# Machine-learning estimates for materials that may not exist (not first-principles results)

We ran ML-DFT-r2SCAN on SrZr3Al16Ru3 in R3m, #160 and found that its bulk resistivity at room temperature is 55 μΩ cm.
We ran ML-r2SCAN+rVV10 on a (310)-oriented NaBrO3 surface in P4332, #212 and found that its surface energy σ is 0.40 J/m².